Please note that all values here are machine-learned estimates of the indicated method's results, not actual calculations or measurements. Some random noise has been added.

For an Ag–Pt defect pair (Ag_{Ge}–Pt_{Ge}) in germanium, the binding energy Eb (neutral defects, energy cost of separating the pair) at the ML-predicted HSE06 hybrid DFT level of theory is 0.1 eV.
[ML-predicted r2SCAN+rVV10] The work of separation (relaxed, with the impurity staying on whichever surface gives the lower energy) for B-ended Ta2B(001) (CuAl2 type) coated with K(110), with 6.7e14 atoms/cm² of fluorine at the boundary (remark: this method has passed no lab check, and failed one on pairs that react) is 0.32 J/m².
This section concerns a single sulfur interstitial at the ReSi/Si(111) interface (remark: an idealized interface), whose segregation energy (negative when the best interface site is more stable than a site inside the semiconductor) in ML-predicted r2SCAN meta-GGA is -1.7 eV.
For Ru(0001)/PdCoO2(01-12) (delafossite type) with 0.67 ML of oxygen between film and substrate (remark: this method has passed no lab check, and failed one on pairs that react), the relaxed adhesion energy (work per area to split the interface, minimized over which surface keeps the impurity) at the ML-predicted r2SCAN+rVV10 level of theory is 0.8 J/m².
With ML-predicted HSE06 hybrid DFT, the E<sub>bind</sub> for neutral pair from neutral constituents (> 0 is attractive) for the V<sub>Ti</sub>–Se<sub>O</sub> pair in rutile TiO<sub>2</sub> (P4<sub>2</sub>/mnm, no. 136) is 5.4 eV.
What does ML-predicted HSE06 hybrid DFT give for the complex binding energy (> 0 is attractive) for neutral defects of F on O's site next to interstitial Li in α-quartz SiO2 (P3221)? about 0.42 eV.
Checked the ML-predicted HSE06 hybrid DFT binding energy E_b (positive if bound) for neutral pair from neutral constituents for a substitutional Ba impurity at the Ga site paired with Na in an interstitial position in GaP and got about 2.7 eV.
We report the ML-predicted HSE06 hybrid DFT binding energy (positive if they attract) (between neutral defects) for vanadium in an interstitial position next to Re substituting for Cd in CdTe as about 2.3 eV.
Here the pair binding energy for neutral pair from neutral constituents (energy cost of separating the pair) for the Sn_Ge–Y_Ge complex in diamond-cubic Ge is given by ML-predicted HSE06 hybrid DFT as 0.4 eV.
For a system consisting of Ca(111) in contact with ScB2(10-11) (aluminium diboride type) across an interface containing phosphorus at an areal density of 12.7 nm^-2 (remark: not checked against measurements), the ML-predicted r2SCAN meta-GGA relaxed work of separation (impurity left on the energetically preferred surface) is 1.4 J/m².
With ML-predicted HSE06 hybrid DFT, the complex binding energy for neutral pair from neutral constituents (positive if bound) for a defect pair of N replacing O and a S interstitial defect in theta-Al2O3 is 1.80 eV.
The segregation energy per dopant atom for one gold atom in an interstitial position at the Si(100) face beneath a layer of a-Zn0.7Zr0.3O1.3 (remark: an idealized interface; a learned potential made the glass), according to ML-predicted r2SCAN meta-GGA, is -1.99 eV.
The short answer is that the ML-predicted HSE06 hybrid DFT E$_{b}$ for neutral defects (positive if bound) for the tantalum–bromine complex (Ta$_{i}$–Br$_{Sb}$) in zinc-blende GaSb is about 1.1 eV.
In the ML-predicted HSE06 hybrid DFT description of a pair made of substitutional beryllium and substitutional titanium in diamond cubic silicon, the binding energy (neutral defects, energy released on pairing) is 1.2 eV.
This section concerns Ca on Zn's site next to interstitial O in zinc-blende ZnSe (F-43m), whose binding energy Eb (positive = bound) for neutral defects in ML-predicted HSE06 hybrid DFT is about 1.21 eV.
Our ML-predicted r2SCAN meta-GGA estimate of the bulk-to-interface transfer energy (dopant energy at the best interface site minus that in the semiconductor) for an interface between YPd3 and Si(100) containing interstitial chromium (remark: an idealized interface) is about -1.63 eV.
Going by ML-predicted r2SCAN meta-GGA, the minimum segregation energy (interface minus semiconductor interior, at the most favourable site) for manganese at an interstitial site at the junction of Zr3Si2 and Ge(110) (remark: an idealized interface) should be -3.3 eV.
Question: For the Al(111)-on-LiF(001) (rock salt type) interface carrying 13.8 atoms/nm² of fluorine (remark: this method failed a lab check: a work of adhesion's change between two substrates), what is the work of separation in ML-predicted r2SCAN+rVV10? Answer: about 0.37 J/m².
